- Cmcm Pd3S(001) on Pm-3m VRh3(110): ML-r2SCAN+rVV10 (remark: this method failed a lab check) work of separation (WoS) 3.94 J m-2
- P-4m2 InGaP2(001) [zincblende (100)]/Fd-3m silicon(100) stack: ML-r2SCAN+rVV10 (remark: this method failed a lab check) work of separation (WoS) 1.93 J m-2
- Fm-3m NaBr(100) on Pmc21 InGaN2(100) [wurtzite (11-20)]: ML-r2SCAN+rVV10 (remark: this method failed a lab check) work of separation (WoS) 0.78 J m-2
- Pnma PtSi(101) on R-3m B6P(10-11): ML-r2SCAN+rVV10 (remark: this method failed a lab check) work of separation (WoS) 3.09 J m-2
- I41/a barium molybdate (112)/P63/mmc tungsten diselenide (0001) stack, lattice match 2: ML-r2SCAN+rVV10 (remark: this method failed a lab check) work of separation (WoS) 0.31 J m-2
- I-4 InPS4(100)/Pn-3m cuprous oxide (110) stack: ML-r2SCAN+rVV10 (remark: this method failed a lab check) work of separation (WoS) 0.80 J m-2
- P63/mmc Ta4AlC3(0001)/R-3m lithium cobalt oxide (0001) stack: ML-r2SCAN+rVV10 (remark: this method failed a lab check) work of separation (WoS) 0.91 J m-2
- Fm-3m platinum(110)/P4/nmm lanthanum fluorosulfide (001) stack: ML-r2SCAN+rVV10 (remark: this method failed a lab check) work of separation (WoS) 2.00 J m-2
- I4/m Nb21S8(110) on Fm-3m GeTe(111): ML-r2SCAN+rVV10 (remark: this method failed a lab check) work of separation (WoS) 2.89 J m-2
- Pm-3m iron rhodium (110)/Fm-3m sodium bromide (100) stack: ML-r2SCAN+rVV10 (remark: this method failed a lab check) work of separation (WoS) 0.54 J m-2
- C2/m arsenic telluride (100)/F-43m indium phosphide (111)A stack, lattice match 2: ML-r2SCAN+rVV10 (remark: this method failed a lab check) work of separation (WoS) 0.47 J m-2
- R-3m Bi(01-12) on Pnma PtGe(001): ML-r2SCAN+rVV10 (remark: this method failed a lab check) work of separation (WoS) 1.10 J m-2
- P63/mmc titanium(0001)/P4mm barium titanate (100) stack, lattice match 3: ML-r2SCAN+rVV10 (remark: this method failed a lab check) work of separation (WoS) 3.31 J m-2
- Fd-3m MgCu2(110) on Pm-3m SrTiO3(110), fit 2: ML-r2SCAN+rVV10 (remark: this method failed a lab check) work of separation (WoS) 1.51 J m-2
- P6/mmm LaCu2(0001)/Pnma nickel monosilicide (011) stack: ML-r2SCAN+rVV10 (remark: this method failed a lab check) work of separation (WoS) 3.15 J m-2
- Pnma titanium monosilicide (110)/Fm-3m lithium bromide (110) stack: ML-r2SCAN+rVV10 (remark: this method failed a lab check) work of separation (WoS) 0.60 J m-2